Estimated by a model fitted to DFT

| Formula | Functional | Remark | Work of separation [J/m²] |
|---|---|---|---|
| film of Fm-3m Rh(111) on P4_2/mnm IrO2(101) | surrogate r2SCAN+rVV10 | - | 3.2 |
| film of Fm-3m Na2Se(111) on I4_1/a BaWO4(001) | surrogate r2SCAN+rVV10 | - | 0.4 |
| Pnma NiGe(001) on F-43m GaP(110) | surrogate r2SCAN+rVV10 | this method failed a lab check: work of separation | 1.2 |
| film of Fd-3m LaPt2(111) on P3_221 SiO2(10-10) | surrogate r2SCAN+rVV10 | this method failed a lab check: work of separation | 3.4 |
| film of Cmcm BaPd(010) on Fm-3m YH2(111) | surrogate r2SCAN+rVV10 | - | 0.7 |
| film of P2_13 CoSi(110) on Fm-3m Ni(110) | surrogate r2SCAN+rVV10 | - | 4.8 |
| film of Im-3m Ta(110) on F-43m BN(100) | surrogate r2SCAN+rVV10 | this method failed a lab check: work of separation | 4.3 |
| film of I-4 ZnGa2S4(100) on Pnma NaMgF3(010) | surrogate r2SCAN+rVV10 | - | 0.3 |
| film of P6_3/mmc InSe(0001) on I4/mmm Bi2O2Te(101) | surrogate r2SCAN+rVV10 | - | 0.3 |
| F-43m ScNiSb(110) on F-43m DyNiSb(110) | surrogate r2SCAN+rVV10 | - | 2.8 |
| P63/mmc Pt2B(0001) on Pbcn V2C(110) | surrogate r2SCAN+rVV10 | - | 4.7 |
| Sr(111)–Ta3N5(110) interface | surrogate r2SCAN+rVV10 | this method failed its lab check | 1.5 |